Surrogate-model predictions

fluorite CeO2, I replacing an O atom paired with an extra, interstitial F atom / ML-estimated HSE06 (remark: shallow levels aren't counted) / energy of the +2/0 transition above the valence band top 1.07 eV
HfZrO4 (Pc), In at a site normally held by Hf immediately neighbouring one La atom in place of a host Hf atom, an ordered alloy / ML-estimated HSE06 (remark: shallow levels aren't counted) / E(0/-2) − E_VBM 1.21 eV
α-Al2O3, Be at an Al site next to a Sn_Al substitution / estimated HSE06 (remark: shallow levels aren't counted) / thermodynamic charge transition level (+2/+1) from the valence band 0.48 eV
w-AlN, In_Al-Se_N complex / ML-estimated HSE06 (remark: shallow levels aren't counted) / transition level above valence band (+1/0) 5.03 eV